Learned estimates of DFT results for possibly hypothetical materials (not first-principles results).

Task: estimate the ML-HSE06 result for a Sb_Se center in Ag3TaSe4 (silver tantalum selenide) (No. 215) (remark: further charges may be stable).
Answer: (+/0) level's depth below the conduction band minimum 2.2 eV

Task: estimate the ML-HSE06 result for K3LaCl6 (potassium lanthanum chloride) (No. 14).
Answer: predicted direct gap E_g,dir with spin-orbit coupling included 6.6 eV

Q: What does ML-r²SCAN give for K4CdHg2Ge2S9 (No. 31)?
A: The Pugh ratio (K/G) is 2.0.

Task: estimate the ML-r2SCAN+rVV10 result for a fcc platinum(110)/hexagonal boron nitride (0001) stack.
Answer: interfacial dipole shift 1.4 eV